Surrogate-model predictions

beta-Si3N4, phosphorus-on-silicon substitution adjacent to the lithium interstitial / estimated HSE / association energy (energy cost of separating the pair) for n-type limit, E_F = E_c 1.05 eV
alpha-Al2O3, scandium-on-aluminum substitution adjacent to a zinc-on-aluminum substitution / ML-HSE / association energy (energy cost of separating the pair) for (Sc_Al–Zn_Al)′ formed from Sc_Al× + Zn_Al′ 0.11 eV
wurtzite AlN, hafnium-on-aluminum substitution adjacent to the carbon interstitial / ML-estimated HSE / association energy (energy cost of separating the pair) for neutral pair from neutral constituents 2.93 eV
InGaZnO4 (P2/m), La on In's site next to W on In's site, an ordered alloy / ML-predicted HSE / association energy (energy cost of separating the pair) for neutral pair from neutral constituents 0.15 eV
3C-SiC (F-43m), S on C's site next to interstitial H / ML-HSE / association energy (energy cost of separating the pair) for (S_C–H_i)••• formed from S_C•• + H_i• -0.88 eV
hafnium zirconium oxide HfZrO4 (Pc), carbon-on-oxygen substitution adjacent to a sodium-on-zirconium substitution, alloy in an ordered configuration / surrogate HSE / association energy (energy cost of separating the pair) for (C_O–Na_Zr)′ formed from C_O•• + Na_Zr′′′ 1.91 eV
wurtzite GaN, nitrogen vacancy adjacent to the cobalt interstitial / surrogate HSE / association energy (energy cost of separating the pair) for n-type limit, E_F = E_c 2.08 eV
diamond cubic Si (Fd-3m), interstitial Cl next to interstitial Na / estimated HSE / association energy (energy cost of separating the pair) for (Cl_i–Na_i)• formed from Cl_i× + Na_i• 0.31 eV
hafnium oxide HfO2 (Pca21), nitrogen-on-oxygen substitution adjacent to the manganese interstitial / surrogate HSE / association energy (energy cost of separating the pair) for (N_O–Mn_i)••• formed from N_O× + Mn_i••• 1.51 eV
bixbyite In2O3, iron-on-indium substitution adjacent to the hydrogen interstitial / estimated HSE / association energy (energy cost of separating the pair) for n-type limit, E_F = E_c 0.79 eV
alpha-quartz SiO2 (P3221), I on O's site next to Li on Si's site / ML-HSE / association energy (energy cost of separating the pair) for (I_O–Li_Si)′ formed from I_O• + Li_Si′′ 4.56 eV
m-ZrO2, gallium-on-zirconium substitution adjacent to a zirconium vacancy / ML-predicted HSE / association energy (energy cost of separating the pair) for (Ga_Zr–V_Zr)′′′ formed from Ga_Zr′ + V_Zr′′ 0.52 eV
A-type La2O3, aluminum-on-lanthanum substitution adjacent to the nitrogen interstitial / ML-predicted HSE / association energy (energy cost of separating the pair) for (Al_La–N_i)′ formed from Al_La× + N_i′ 0.46 eV
diamond (C), tin on a lattice site adjacent to the copper interstitial / estimated HSE / association energy (energy cost of separating the pair) for (Sn_C–Cu_i)• formed from Sn_C× + Cu_i• 0.01 eV
ZB GaAs, aluminum-on-gallium substitution adjacent to a phosphorus-on-gallium substitution / surrogate HSE / association energy (energy cost of separating the pair) for (Al_Ga–P_Ga)× formed from Al_Ga× + P_Ga× 0.11 eV
zincblende SiGe, antimony-on-silicon substitution adjacent to the cobalt interstitial, alloy in an ordered configuration / ML-HSE / association energy (energy cost of separating the pair) for (Sb_Si–Co_i)• formed from Sb_Si• + Co_i× 0 eV
Cu2O (Pn-3m), Be on Cu's site next to interstitial Co / ML-predicted HSE / association energy (energy cost of separating the pair) for (Be_Cu–Co_i)• formed from Be_Cu• + Co_i× 0.72 eV
zinc-blende CdTe (F-43m), Mn on Cd's site next to interstitial Cu / estimated HSE / association energy (energy cost of separating the pair) for p-type limit, E_F = E_v 0.01 eV
magnesium oxide MgO (Fm-3m), aluminum-on-magnesium substitution adjacent to a titanium-on-magnesium substitution / estimated HSE / association energy (energy cost of separating the pair) for (Al_Mg–Ti_Mg)•• formed from Al_Mg• + Ti_Mg• -0.38 eV
β-Ga2O3, molybdenum-on-gallium substitution adjacent to a zirconium-on-gallium substitution / ML-predicted HSE / association energy (energy cost of separating the pair) for (Mo_Ga–Zr_Ga)•• formed from Mo_Ga• + Zr_Ga• -0.3 eV
tetragonal SrTiO3, arsenic-on-strontium substitution adjacent to the oxygen self-interstitial / ML-HSE / association energy (energy cost of separating the pair) for (As_Sr–O_i)′′′ formed from As_Sr′ + O_i′′ 0.81 eV
cubic Y2O3, gallium-on-yttrium substitution adjacent to an indium-on-yttrium substitution / ML-predicted HSE / association energy (energy cost of separating the pair) for (Ga_Y–In_Y)′′′ formed from Ga_Y′′ + In_Y′ -0.07 eV
h-BN (P63/mmc), carbon-on-nitrogen substitution adjacent to the fluorine interstitial / ML-estimated HSE / association energy (energy cost of separating the pair) for neutral pair from neutral constituents 2.72 eV
2H-MoS2 (P63/mmc), Ta on Mo's site next to interstitial Na / ML-HSE / association energy (energy cost of separating the pair) for (Ta_Mo–Na_i)× formed from Ta_Mo′ + Na_i• 0.38 eV